compound & symmetry & case & theory & remark & ionization potential (IP) [eV] \\
\hline
monoclinic La2Si2O7 & P21/c & (10-1) face & ML-DFT (r2SCAN) & - & 5.68 \\
TlNbO4 & Cmmm & (010) surface & ML-DFT (r2SCAN) & - & 7.22 \\
tetragonal Li5Al3B2Te10 & I-4 & (102) face & ML-DFT (r2SCAN) & - & 5.38 \\
trigonal Mg2ZnAs2 & P3m1 & (11-20) face & ML-r2SCAN+rVV10 & - & 4.56 \\
Os2P2TeSe & P21 & (100) surface & ML-r2SCAN+rVV10 & - & 5.11 \\
orthorhombic ZnTa2Se6 & Pbcn & (100) face & ML-DFT (r2SCAN) & - & 5.63 \\
cubic P4S6 & Fd-3m & (111) face & ML-r2SCAN+rVV10 & - & 6.22 \\
orthorhombic CaSc2O4 & Pnma & (010) face & ML-DFT (r2SCAN) & - & 5.15 \\
TlHAs2O7 & P21/c & (11-1) surface & ML-r2SCAN+rVV10 & - & 8.08 \\
cubic Cs2LiInBr6 & Fm-3m & (110) face & ML-DFT (r2SCAN) & - & 6.89 \\
rhombohedral InCrO3 & R-3 & (0001) face & ML-DFT (r2SCAN) & - & 4.75 \\
trigonal Pt2TiS6 & P-3m1 & (0001) face & ML-r2SCAN+rVV10 & - & 6.08 \\
triclinic C14H19N2O2 & P1 & (101) face & ML-DFT (r2SCAN) & - & 5.34 \\
Ba3BiN & P63/mmc & (10-10) surface & ML-DFT (r2SCAN) & - & 3.21 \\
Na2CS3 & Cmcm & (112) surface & ML-r2SCAN+rVV10 & - & 4.94 \\
Rb3AsTeS3 & Pnma & (011) surface & ML-DFT (r2SCAN) & - & 4.71 \\
tetragonal BaZn(CO2)2 & I-42d & (103) face & ML-DFT (r2SCAN) & - & 5.43 \\
monoclinic LaNbO4 & P2/c & (001) face & ML-DFT (r2SCAN) & - & 6.93 \\
orthorhombic Sb2TeS2 & Pnma & (001) face & ML-r2SCAN+rVV10 & - & 5.28 \\
trigonal BaMg2P2 & P-3m1 & (10-11) face & ML-r2SCAN+rVV10 & - & 3.76 \\
TlBr3 & Cmcm & (130) surface & ML-DFT (r2SCAN) & - & 7.21 \\
cubic Ba8Al12O24TeS & P-43m & (110) face & ML-DFT (r2SCAN) & - & 3.55 \\
rhombohedral C2H3O3PPb & R-3 & (01-12) face & ML-r2SCAN+rVV10 & - & 6.04 \\
monoclinic K3ZrTl2FeSe6 & P21/m & (001) face & ML-r2SCAN+rVV10 & - & 4.38 \\
tetragonal Ba3BN3 & P4/mmm & (110) face & ML-r2SCAN+rVV10 & - & 2.06 \\
orthorhombic PtO2N2 & P21212 & (011) face & ML-DFT (r2SCAN) & - & 6.36 \\
RbBaPdTaO6 & P1 & (010) surface & ML-r2SCAN+rVV10 & - & 5.40 \\
orthorhombic InSi3P4 & Cmc21 & (001) face & ML-DFT (r2SCAN) & - & 5.23 \\
rhombohedral SiO2 & R-3c & (11-20) face & ML-r2SCAN+rVV10 & - & 8.80 \\
cubic Mg3VSe4 & Pm-3m & (210) face & ML-r2SCAN+rVV10 & - & 4.41 \\
Er2BeS4 & Pnma & (110) surface & ML-DFT (r2SCAN) & 4f levels left out & 6.28 \\
tetragonal MgHg2CdTe4 & I-42m & (001) face & ML-r2SCAN+rVV10 & - & 5.58 \\